* antimony oxysulfide (Sb<sub>2</sub>OS<sub>2</sub>) in #2, temperature: 300 K: ML-r2SCAN+rVV10 isotopically pure κ<sub>ph</sub> 2.15 W/(m·K)
* Ce<sub>3</sub>AgO in #63: ML-DFT-r2SCAN Drude plasma frequency 2.18 eV